crystal, space group, functional, result
monoclinic C₆H₄N₂O₁₀Zn (112̄), "C2/c, no. 15", ML-r²SCAN+U, predicted surface gap 2.0 eV
tetragonal YZnIrB₂, "I4̄m2, no. 119", ML-r²SCAN, reflectance at the dip 37 %
tetragonal GaAlV₄O₈, "I4̄m2, no. 119", ML-r²SCAN, mean atomic volume 10 Å³ per atom
orthorhombic MnRhP₂, "Pmc2₁, no. 26", ML-r²SCAN, r.m.s. Fermi speed 2.4 ×10⁵ m/s